1. LiCa(NH2)3 (P21/c), (121) facet, from the bulk band edges: ML-r²SCAN ionization energy 4.50 eV
2. ZnBeO2 (I-42d), (101) facet, from the bulk band edges: ML-r²SCAN ionization energy 6.34 eV
3. La6Nd3Y2ScN12 (Fdd2), (110) facet, from the bulk band edges: ML-r²SCAN (remark: 4f levels left out) ionization energy 2.79 eV
4. Ba2NF (I41/amd), (100) surface, from the bulk band edges: ML-HSE ionization energy 2.28 eV
5. MnPO4·H2O (C2/c), (111) surface, from the bulk band edges: ML-r2SCAN+U ionization energy 8.01 eV
6. In2S3 (P-1), (010) facet, from the bulk band edges: ML-r2SCAN+rVV10 ionization energy 6.36 eV
7. C14H14Cl2O4Pb (P2/c), (012) facet, from the bulk band edges: ML-r2SCAN+rVV10 ionization energy 6.30 eV
8. SrMn2F6 (P-31m), (0001) surface, from the bulk band edges: ML-HSE ionization energy 6.05 eV
9. LiY(SeO3)2 (Pnma), (001) facet, from the bulk band edges: ML-r²SCAN ionization energy 6.55 eV
10. RbCuH2F8 (C2/m), (100) facet, from the bulk band edges: ML-r²SCAN ionization energy 9.06 eV
11. Rb2Pt3UTe6 (Fmmm), (021) surface, from the bulk band edges: ML-HSE ionization energy 4.94 eV
12. MgPtAl2O6 (P-1), (110) facet, from the bulk band edges: ML-HSE ionization energy 7.27 eV
13. NaCl-type TbN, (100) facet, from the bulk band edges: ML-r²SCAN (remark: 4f levels left out) ionization energy 3.37 eV
14. Ga2SiTe5 (P42/m), (121) surface, from the bulk band edges: ML-HSE ionization energy 5.50 eV
15. Mg2CoWO6 (P21/c), (001) surface, from the bulk band edges: ML-HSE ionization energy 5.92 eV
16. Ag3Mn(IO3)6 (P-1), (10-1) facet, from the bulk band edges: ML-r²SCAN ionization energy 5.64 eV